Rough figures, taken from calculations and perturbed at random.

For H hopping between interstitial positions in silicon nitride (P6₃/m, β-phase, 1+ charge state), approximate r²SCAN gives the E_mig along [0 0 1] as 1.58 eV.
If you need the acceptor ionization energy (0/-) for the Hf–N complex (HfAl–NO) in theta-aluminium oxide, approximate PBE0 gives 6.66 eV.
Entry for Zr hopping between interstitial positions in hafnium dioxide (P2₁/c, monoclinic, 2+ charge state): approximate r²SCAN E_mig along [1 0 1] = 3.3 eV.
For the work of adhesion Wad for rigid separation of crystalline Nb3TiN4 on amorphous HfO2 with 7 O/nm² between them (remark: a learned potential made the glass), approximate r²SCAN yields 3.34 J/m2.
Turning to diffusion of the W_Co-V_Co complex in cobalt (P6₃/mmc, hcp), the approximate r²SCAN energy of the highest-lying transition state in which the impurity atom moves amounts to 0.3 eV.
